Estimates, from a fitted model

For each compound: ML-estimated elastic modulus [GPa]; ML-estimated enthalpy of formation [eV/atom]; ML-estimated room-temperature thermal conductivity [W m⁻¹ K⁻¹]; ML-estimated Debye temperature Θ_D [kelvin]
TaPFe2O8 = 140 -2.35 4.32 450
Al16Ni57Sn27 = 150 -0.40 23.2 320
Sc0.9Yb1.1Si2O7 = 200 -3.51 4.70 550
GdF2 (Fm-3m, #225) = 90 -3.84 3.77 300
HfVTaNiZrC5 = 360 -0.64 12.8 550
Mg0.92Sc0.08 = 58 -0.04 46.0 400
VGa11Pt15 = 150 -0.58 9.1 240
C0.95N0.05 = 220 0.05 83 960
Gd3O7Ta = 190 -3.66 1.22 410
Co3SN = 190 -0.21 3.96 400
NbSi0.0964C0.8676 = 410 -0.69 23.6 660
Sc2Hf3 = 100 -0.11 15.6 240
CrCoPd = 210 -0.01 25.1 390
Sc0.8Fe3.2Nb2O9 = 160 -2.44 2.46 480
Sb2Te2.95S0.05 = 46 -0.12 1.13 160
Tm1.9Nd0.1O3 = 180 -3.92 5.9 390
CdTiPd2Sb2 (F-43m, #216) = 90 -0.57 2.36 240
Cr0.9Co0.1N0.97 = 370 -0.68 9.9 700
Ta0.33Ni0.22Pt0.4455Ag0.0045 (P63/mmc, #194) = 260 -0.59 16.6 290
Zn3HgSe3S = 68 -0.72 1.38 230
H0.03Ti1.97Zr3C2N3 = 430 -1.58 28.4 730
Ta0.5In0.5N = 240 -0.74 11.1 360
YbYErGaSi4O14 = 190 -3.36 4.09 530
PdRu = 280 0.07 84 410